Surrogate-model predictions for materials that may not exist (not calculations)

Crystal, Theory, Interface energy [J/m²]
CdZnTe2 (110) with a Cr3Ge overlayer, ML-r²SCAN, 1.80